Estimated by a model fitted to DFT

We ran ML-estimated r2SCAN on migration of interstitial Hf in InGaAs2 in P-4m2 (ordered zinc-blende, charge +2) and found that its kinetic barrier to long-range diffusion is 1.15 eV.